ML-r²SCAN gives ZrTeSe2 (Pmn2_1) (at 300 K) a percentage of the inverse lifetime of heat-carrying phonons due to four-phonon collisions of 6.5. ML-r2SCAN+U predicts that BaCe2(PO4)2 (P1) (at 300 K) has a percentage of the inverse lifetime of heat-carrying phonons due to four-phonon collisions of 9.4.